Estimates from a network trained on simulations (not first-principles results).

We ran ML-r2SCAN on HfSb on amorphous SiO2 (remark: a learned potential made the glass) and found that its unrelaxed work of separation is 0.36 J m-2. When the Pt impurity in Co at T = 700 K is calculated with ML-r2SCAN, the free energy change per solute atom on segregation from the bulk to grain boundaries is -0.30 eV. When B2O3 (space group Pbca) (at 300 K) is calculated with ML-r2SCAN, the lattice thermal conductivity without isotope scattering is 50 W m-1 K-1. When BaMg on amorphous Al2O3 is calculated with ML-r2SCAN (remark: a learned potential made the glass), the unrelaxed work of separation is 2.19 J m-2. We ran ML-r2SCAN on amorphous Al61Bi15Nb14Si10 oxide (remark: a learned potential made the glass) and found that its static dielectric constant is 12.0. We ran ML-r2SCAN on Ti2RhAl (space group P4/mmm) and found that its incompressibility is 154 GPa. We ran ML-r2SCAN on dilute-limit Ga incorporation in Cu (space group No. 225) and found that its enthalpy of dissolution of the solute from its elemental form is -0.45 eV. When substitutional chromium on the bismuth site (Cr$_{\mathrm{Bi}}$) in BiYSe$_{3}$ (space group No. 11) is calculated with ML-DD-RSH-CAM (remark: further charges may be stable), the (0/-1) level relative to the valence band maximum is 0.94 eV.